At the ML-r2SCAN+rVV10 level, Al$_{2}$O$_{5}$Re in No. 87 shows a magnetic moment of 0.000 μB per atom.